Formula; Symmetry; Case; Functional; Remark; Result
hexagonal LiCa(NH₃)₂(BH₄)₃; P6₃/m, no. 176; -; ML-r²SCAN; -; phonon contribution to the Helmholtz free energy (T = 200 K) 201.0 meV/atom
cubic Y₃Au₃Sb₄; I-43d, no. 220; interstitial yttrium (Yᵢ), in the growth regime where the defect forms most readily; ML-r2SCAN with HSE06 band edges; further charges may be stable; formation energy at the VBM for charge state 0 5.67 eV